Predictions of a model fitted to DFT for materials that may not exist (not first-principles results):

ML-r²SCAN predicts that Gd2GeO5 [Cc] (at 300 K) has a phonon thermal conductivity of the isotopically pure crystal of 2.50 W/m·K. ML-r²SCAN+rVV10 predicts that BaMg2Bi2 [I4/mmm] (T = 300 K) has a phonon thermal conductivity of the isotopically pure crystal of 1.92 W/m·K. ML-r²SCAN predicts that CaMg3GeN4 [Cm] (T = 300 K) has a phonon thermal conductivity of the isotopically pure crystal of 9.8 W/m·K. ML-r²SCAN predicts that Ca3MgVSn2SbO13 [P21] (temperature: 300) has an average lattice thermal conductivity κL at 300 K without isotope scattering (Boltzmann transport equation, r2SCAN) of 2.43 W/m·K. ML-r²SCAN gives SnTeO4 [Cmcm] (T = 300 K) a phonon thermal conductivity of the isotopically pure crystal of 7.0 W/m·K. ML-r²SCAN gives LiCdGaS3 [R32] an average lattice thermal conductivity κL at 300 K without isotope scattering (Boltzmann transport equation, r2SCAN) of 4.8 W/m·K. ML-r²SCAN gives Pb4Sn2TaSbO13 [P2_1] (temperature: 300) an average lattice thermal conductivity κL at 300 K without isotope scattering (Boltzmann transport equation, r2SCAN) of 1.04 W/m·K. ML-r²SCAN predicts that K11HgAs2P3 [R-3m] (temperature: 300) has an average lattice thermal conductivity κL at 300 K without isotope scattering (Boltzmann transport equation, r2SCAN) of 0.57 W/m·K. ML-r²SCAN gives La2LuScO6 [P2_1/c] (T = 300 K) a phonon thermal conductivity of the isotopically pure crystal of 3.14 W/m·K. ML-r²SCAN+U gives CsKWF6 [P-31c] (T = 300 K) a phonon thermal conductivity of the isotopically pure crystal of 0.66 W/m·K. ML-r²SCAN gives KBaYWO6 [F-43m] (temperature: 300) an average lattice thermal conductivity κL at 300 K without isotope scattering (Boltzmann transport equation, r2SCAN) of 3.4 W/m·K. ML-r²SCAN gives Sr2IrBi2O7 [P-42_1m] (T = 300 K) a phonon thermal conductivity of the isotopically pure crystal of 1.21 W/m·K. ML-r²SCAN predicts that KTaN2 [Pna2_1] (temperature: 300) has an average lattice thermal conductivity κL at 300 K without isotope scattering (Boltzmann transport equation, r2SCAN) of 1.93 W/m·K. ML-r²SCAN gives SrLu2Ga10O18 [P213] (at 300 K) a phonon thermal conductivity of the isotopically pure crystal of 1.86 W/m·K. ML-r²SCAN+rVV10 predicts that Y2Ag6Bi4Te9Se3 [C2] has an average lattice thermal conductivity κL at 300 K without isotope scattering (Boltzmann transport equation, r2SCAN) of 0.41 W/m·K. ML-r²SCAN gives Cu2ZnGeSeS3 [Cm] an average lattice thermal conductivity κL at 300 K without isotope scattering (Boltzmann transport equation, r2SCAN) of 7.7 W/m·K.